orthorhombic Sr₂SnS₄(010)/cubic Li₂Se(110) was studied in ML-r2SCAN+rVV10 (remark: this method failed a lab check), where its W_sep equals 0.63 J/m^2.
I41md NbAs(001) on I4/mmm BaO2(110), fit 2 was studied in ML-r2SCAN+rVV10 (remark: this method failed a lab check), where its W_sep equals 3.92 J/m^2.
tetragonal SnO₂(100)/orthorhombic ZrGe₂(010) was studied in ML-r2SCAN+rVV10 (remark: this method failed a lab check), where its W_sep equals 2.71 J/m^2.
Within ML-r2SCAN+rVV10, orthorhombic Ca₂SiO₄(010)/cubic CdSe(110) (remark: this method failed a lab check) is found to have a W_sep of 0.80 J/m^2.
tetragonal ZnSnP₂(100)/bcc W(110) was studied in ML-r2SCAN+rVV10 (remark: this method failed a lab check), where its W_sep equals 3.10 J/m^2.
half-Heusler TmNiSb(110)/cubic LaP(100) was studied in ML-r2SCAN+rVV10 (remark: this method failed a lab check), where its W_sep equals 1.50 J/m^2.
Within ML-r2SCAN+rVV10, SiO₂(100) (P4₁2₁2)/tetragonal Cu₂ZnSiTe₄(001) (remark: this method failed a lab check) is found to have a W_sep of 1.27 J/m^2.
Within ML-r2SCAN+rVV10, fcc Au(111)/orthorhombic Ca₂Si(100) (remark: this method failed a lab check) is found to have a W_sep of 1.89 J/m^2.
body-centered tetragonal In(110)/rhombohedral Al₄C₃(0001) was studied in ML-r2SCAN+rVV10 (remark: this method failed a lab check), where its W_sep equals 0.62 J/m^2.
rhombohedral CdCN₂(112̄0)/orthorhombic GeSe(100) was studied in ML-r2SCAN+rVV10 (remark: this method failed a lab check), where its W_sep equals 0.48 J/m^2.
I4/mcm W5Si3(101) on R3m InGaZnO4(11-20) was studied in ML-r2SCAN+rVV10 (remark: this method failed a lab check), where its W_sep equals 2.28 J/m^2.
Within ML-r2SCAN+rVV10, rutile IrO₂(100)/tetragonal K₂PdCl₄(001) (remark: this method failed a lab check) is found to have a W_sep of 0.30 J/m^2.
cubic BaTe(100)/monoclinic InTaO₄(010) was studied in ML-r2SCAN+rVV10 (remark: this method failed a lab check), where its W_sep equals 0.79 J/m^2.
hexagonal AuSn(101̄1)/rhombohedral LaAlO₃(011̄2) was studied in ML-r2SCAN+rVV10 (remark: this method failed a lab check), where its W_sep equals 1.22 J/m^2.
Within ML-r2SCAN+rVV10, P-3m1 TiTe2(0001) on I-42d ZnGeAs2(101), fit 2 (remark: this method failed a lab check) is found to have a W_sep of 0.28 J/m^2.
tetragonal BaTiO₃(100)/orthorhombic Au₂O₃(110) was studied in ML-r2SCAN+rVV10 (remark: this method failed a lab check), where its W_sep equals 2.15 J/m^2.
Within ML-r2SCAN+rVV10, tetragonal RuIn₃(001)/fcc Ni(110) (remark: this method failed a lab check) is found to have a W_sep of 3.34 J/m^2.
Within ML-r2SCAN+rVV10, monoclinic Ta₂Se₃(101̄)/tetragonal SnO₂(101) (remark: this method failed a lab check) is found to have a W_sep of 0.70 J/m^2.
monoclinic ZrS₃(001)/fcc Cu(111) was studied in ML-r2SCAN+rVV10 (remark: this method failed a lab check), where its W_sep equals 1.40 J/m^2.
Within ML-r2SCAN+rVV10, Pm-3m NdZn(110) on P-43m Cu3VSe4(110) (remark: this method failed a lab check) is found to have a W_sep of 1.78 J/m^2.
Within ML-r2SCAN+rVV10, F-43m TaRuSb(110) on Cmcm Sr3Sn2O7(100) (remark: this method failed a lab check) is found to have a W_sep of 1.25 J/m^2.
Within ML-r2SCAN+rVV10, β-Mo₂N(001)/hexagonal NiSb(101̄1) (remark: this method failed a lab check) is found to have a W_sep of 2.86 J/m^2.
Within ML-r2SCAN+rVV10, rhombohedral Ba₂PCl(0001)/tetragonal CuGaSe₂(101) (remark: this method failed a lab check) is found to have a W_sep of 0.51 J/m^2.
Within ML-r2SCAN+rVV10, SiO₂(100) (P4₁2₁2)/cubic MgSe₂(100), fit 2 (remark: this method failed a lab check) is found to have a W_sep of 1.67 J/m^2.
P-6m2 NbN(10-10) on P41212 TeO2(100) was studied in ML-r2SCAN+rVV10 (remark: this method failed a lab check), where its W_sep equals 0.36 J/m^2.
tetragonal Hf₃Si₂(100)/rock-salt PaAs(100) was studied in ML-r2SCAN+rVV10 (remark: this method failed a lab check), where its W_sep equals 2.59 J/m^2.
tetragonal SrHBr(001)/fcc Cu(111), fit 2 was studied in ML-r2SCAN+rVV10 (remark: this method failed a lab check), where its W_sep equals 0.58 J/m^2.
Within ML-r2SCAN+rVV10, hexagonal MoSe₂(0001)/orthorhombic Co₂Si(100) (remark: this method failed a lab check) is found to have a W_sep of 1.52 J/m^2.
rhombohedral CaCO₃(101̄4)/orthorhombic Ca₂Si(001) was studied in ML-r2SCAN+rVV10 (remark: this method failed a lab check), where its W_sep equals 0.93 J/m^2.
monoclinic NbAs₂(201̄)/tetragonal Sr₄P₂O(001) was studied in ML-r2SCAN+rVV10 (remark: this method failed a lab check), where its W_sep equals 1.00 J/m^2.
hexagonal Pm(0001)/tetragonal CuAlS₂(110) was studied in ML-r2SCAN+rVV10 (remark: this method failed a lab check), where its W_sep equals 2.14 J/m^2.
cubic HoTl(110)/α-BiTaO₄(010) was studied in ML-r2SCAN+rVV10 (remark: this method failed a lab check), where its W_sep equals 2.47 J/m^2.